Predictions of a model fitted to DFT for known or invented materials (not simulated directly).

Crystal	Method	Smallest principal Drude plasma energy ħω_p [eV]
α-NdIr2Si2	ML-DFT (r2SCAN)	3.72